Estimates, from a fitted model

Each compound, then its ML-estimated Debye θ [kelvin]
Cr3Co2C 510
TmPdCl 210
ZrSn3 (Pm-3m, cubic) 240
Sr2V3(PO)2 370
CuIr2Te3.9S0.1 160
Ga2Sb 210
IrNi5 400
Be13Sr (Fm-3c, cubic) 940
Zr2B 420
Ni0.68Fe0.17V2S4 380
AgSi2 (Fm-3m, cubic) 320
Ca0.22Sr0.78Pd3P (I41md, tetragonal) 230
Y3Fe27Sc6V8Ru 420
LaScNiPbO5 360
Ce2SbTe2 190
Mn2.15Ir5B0.5P1.5 280
Zr0.41Pr2.59 160
Ce2Sm2Te7 190
Ni2Sn0.78Ti2.22 380
TiAlRe 400
S2CaSn 280
Sr3Ir4Si4 260
SrSnP0.97As0.03 250
La0.33Gd0.67 160